Surrogate-model predictions for known or invented materials (not first-principles results):

crystal, functional, remark, Schottky barrier height for electrons [eV]
NbIr3/InP(100) interface, ML-r2SCAN with HSE06 band edges, this method failed a lab check, 0.41